Estimates, from a fitted model

For each compound: ML-estimated room-temperature thermal conductivity [W/(m K)]; ML-estimated compression modulus [GPa]; ML-estimated enthalpy of formation [eV atom⁻¹]; ML-estimated melting point [K]
Mg2O7 is 5.8 62 -1.23 928
Ba0.9Sn0.1S is 1.16 46 -2.20 1861
Cs3Bi2Cl3F6 is 0.427 20 -2.33 828
CrGeSe3 is 2.78 41 -0.54 1134
Sc0.43Al0.57N is 11.2 170 -1.81 2301
F-43m ZrCaSb is 11.5 62 -0.86 2007
Mg0.02Ru0.98SeN2Yb0.02O0.03 is 12.5 80 0.15 978
triclinic C7H7Cl5Pd (P-1) is 2.42 10 -0.21 419
AgAuSe1.28S0.72 is 0.63 38 -0.08 814
Tl2.76K0.24AgTe2 is 0.303 26 -0.31 776
ZnSnP0.35As1.65 is 2.52 64 -0.25 1061
Si2Sn3O6 is 3.40 42 -2.14 1066
P-3m1 Mg(CdP)2 is 2.30 63 -0.43 1228
Mn3As5Ru2S11 is 2.21 38 -0.49 959
Cs3As1.88Rh0.12Cl9 is 0.454 12 -1.49 785
Cs2KAs7 is 0.68 13 -0.43 880
BeAg8ZnSnSe8 is 0.326 48 -0.31 1026
BeAl1.99Cr0.01O4 is 31.2 250 -3.43 2232
Pm-3m Cs0.98Rb0.02Br is 0.83 16 -2.11 902
Li9V3Bi2Se15 is 0.76 27 -0.94 960
BaSiZn2SeO8 is 1.44 67 -2.17 1350
La3Sb5S12 is 0.88 38 -1.08 1117
Cs0.85Rb0.15Cl is 0.64 18 -2.29 880
Ba3InSb3 is 0.77 30 -1.02 1351